ML estimates for known or invented materials:

Formula; Theory; Remark; Conduction band lineup (second layer measured from the first layer) [eV]
AgNbO3–LaScO3 heterointerface on a (001) BiScO3 substrate; an ML model of a dielectric-dependent hybrid + SOC; this method failed a lab check; 3.08
Na0.5K0.5TaO3–PbTiO3 heterointerface on a (001) NaTa0.75Sb0.25O3 substrate; an ML model of a dielectric-dependent hybrid + SOC; this method failed a lab check; -0.24
Ba0.5Pb0.5Hf0.25Sn0.75O3–LaScO3 heterointerface on a (001) SrGeO3 substrate; an ML model of a dielectric-dependent hybrid + SOC; this method failed a lab check; 1.85
BiInO3–KNbO3 heterointerface on a (001) LaYO3 substrate; an ML model of a dielectric-dependent hybrid + SOC; this method failed a lab check; -1.01
Sr0.5Ca0.5Zr0.25Ti0.75O3–Ba0.5Sr0.5Zr0.75Sn0.25O3 heterointerface on a (001) LaLuO3 substrate; an ML model of a dielectric-dependent hybrid + SOC; this method failed a lab check; 1.83
K0.5Ag0.5Ta0.5Nb0.5O3–BiSc0.75Al0.25O3 heterointerface on a (001) BaSn0.25Ti0.75O3 substrate; an ML model of a dielectric-dependent hybrid + SOC; this method failed a lab check; 0.84
SrHfO3–LaSc0.75Al0.25O3 heterointerface on a (001) NdGaO3 substrate; an ML model of a dielectric-dependent hybrid + SOC; this method failed a lab check; 0.46
β-Ga1.25Al0.75O3–β-Al1.25In0.25Ga0.5O3 heterointerface on a (001) β-Al0.75In0.5Ga0.75O3 substrate; an ML model of a dielectric-dependent hybrid + SOC; this method failed a lab check; 0.06
SrHfO3–KNbO3 heterointerface on a (001) SrZrO3 substrate; an ML model of a dielectric-dependent hybrid + SOC; this method failed a lab check; -3.01
β-Al1.5In0.25Ga0.25O3–β-Ga0.75Al1.25O3 heterointerface on a (001) β-Al1.25In0.25Ga0.5O3 substrate; an ML model of a dielectric-dependent hybrid + SOC; this method failed a lab check; 0.26
CaSnO3–NaTaO3 heterointerface on a (001) SrTiO3 substrate; an ML model of a dielectric-dependent hybrid + SOC; this method failed a lab check; -0.36
β-Ga0.75Al1.25O3–β-Ga2O3 heterointerface on a (001) β-In0.25Ga1.75O3 substrate; an ML model of a dielectric-dependent hybrid + SOC; this method failed a lab check; -1.07